Approximate values from a learned model for possibly hypothetical materials (not first-principles results).

Calculations on trigonal YMgNi2Ga2 in P-3m1, no. 164 with ML-r²SCAN yield an estimated bandgap energy of 0.00 eV.

Calculations on monoclinic Au2AcTe in Cm, no. 8 with ML-r²SCAN yield an estimated bandgap energy of 0.00 eV.

With ML-r²SCAN, we obtain for orthorhombic Ca3Sb in Cmcm, no. 63 an estimated bandgap energy of 0.00 eV.

With ML-r²SCAN, we obtain for hexagonal Ti2O3Ru in P6_3/mmc, no. 194 an estimated bandgap energy of 0.00 eV.

With ML-r²SCAN+rVV10, we obtain for monoclinic Ta2PtO2S4 in C2/m, no. 12 an estimated bandgap energy of 0.00 eV.

With ML-r²SCAN, we obtain for orthorhombic CaZn10Ga2 in Fmmm, no. 69 an estimated bandgap energy of 0.00 eV.

Calculations on hexagonal LaMgAl4 in P6/mmm, no. 191 with ML-r²SCAN yield an estimated bandgap energy of 0.00 eV.

With ML-r²SCAN, we obtain for orthorhombic La3Mg11 in Immm, no. 71 an estimated bandgap energy of 0.00 eV.